Estimated by a model fitted to DFT

Pm-3m VTc(110)/P4/nmm TaMoN(001) interface
functional: estimated r²SCAN+rVV10
work of separation: 3.1 J/m²